{"formula": "ordered Sr0.5Ca0.5Se", "sg": "P4/mmm, tetragonal", "xc": "ML-r²SCAN and r²SCAN+rVV10", "ε(0)": 11.2}
{"formula": "LaGa(PO4)2", "sg": "C2/c, monoclinic", "xc": "ML-r2SCAN meta-GGA", "ε(0)": 11.2}
{"formula": "Y2(SO4)3 (yttrium(III) sulfate)", "sg": "R-3c, rhombohedral", "xc": "ML-r2SCAN meta-GGA", "ε(0)": 5.77}
{"formula": "WO(PO4)", "sg": "P4/n, tetragonal", "xc": "ML-r²SCAN+U+rVV10 and HSE06", "ε(0)": 9.2}
{"formula": "Al12O17", "sg": "P6_3/mmc, hexagonal", "xc": "ML-r2SCAN meta-GGA", "ε(0)": 9.3}
{"formula": "Na(TeH4ON2)Cl·H2O", "sg": "C2, monoclinic", "xc": "ML-r²SCAN and r²SCAN+rVV10", "ε(0)": 6.00}
{"formula": "TlScS2", "sg": "R-3m", "xc": "ML-r2SCAN meta-GGA", "ε(0)": 29.9}
{"formula": "Bi6TeO12", "sg": "R-3, rhombohedral", "xc": "ML-r2SCAN meta-GGA", "ε(0)": 27.5}
{"formula": "Zn2Te3O8", "sg": "C2/c", "xc": "ML-r2SCAN meta-GGA", "ε(0)": 16.0}
{"formula": "CaSiO3", "sg": "R-3", "xc": "ML-r²SCAN+U, with HSE06's ε∞", "ε(0)": 11.1}
{"formula": "W2MoO6", "sg": "P4_2/mnm, tetragonal", "xc": "ML-r²SCAN+U and HSE06", "ε(0)": 18.8}
{"formula": "Os2Si3 (osmium sesquisilicide)", "sg": "P-4c2, tetragonal", "xc": "ML-HSEsol", "ε(0)": 60.1}
{"formula": "GaZr2O4(AsO4)", "sg": "I-4, tetragonal", "xc": "ML-r²SCAN and PBEsol+U", "ε(0)": 20.6}
{"formula": "Si9Bi2Au2O16", "sg": "Pbam, orthorhombic", "xc": "ML-r2SCAN meta-GGA", "ε(0)": 6.7}
{"formula": "Na3Zn4InF12", "sg": "Pmc21", "xc": "ML-r²SCAN and r²SCAN+rVV10", "ε(0)": 14.2}
{"formula": "Na3Co(CO3)2Br", "sg": "Fd-3", "xc": "ML-r²SCAN+U and HSE06", "ε(0)": 6.18}
{"formula": "Na3UCl7", "sg": "P1", "xc": "ML-r²SCAN+rVV10 and HSE06", "ε(0)": 6.38}
{"formula": "Cr2TeO6", "sg": "Pc, monoclinic", "xc": "ML-r²SCAN, with HSE06's ε∞", "ε(0)": 11.3}
{"formula": "MgIr2Se4", "sg": "Fd-3m", "xc": "ML-r2SCAN meta-GGA", "ε(0)": 11.9}
{"formula": "La2Gd2Cl3O4F", "sg": "Fmm2, orthorhombic", "xc": "ML-r2SCAN meta-GGA", "ε(0)": 16.3}
{"formula": "Ra6Mg7F26", "sg": "Immm, orthorhombic", "xc": "ML-r2SCAN meta-GGA", "ε(0)": 10.3}
{"formula": "Li5Sb5WO18", "sg": "P1, triclinic", "xc": "ML-r²SCANh", "ε(0)": 15.5}
{"formula": "InSbO3", "sg": "Pccn, orthorhombic", "xc": "ML-r²SCAN and r²SCAN+rVV10", "ε(0)": 16.1}
{"formula": "Ca5N2S2", "sg": "C2/m, monoclinic", "xc": "ML-r2SCAN meta-GGA", "ε(0)": 14.4}